Surrogate-model predictions for known or invented materials.

When BaAuZn2Ge [Imm2, no. 44] is calculated with ML-r2SCAN meta-GGA, the cohesive energy is 2.90 eV/atom. When Nb2InCo2OF13 [P-1, no. 2] is calculated with ML-r²SCAN+U and HSE06, the strongest infrared line is 648 cm-1.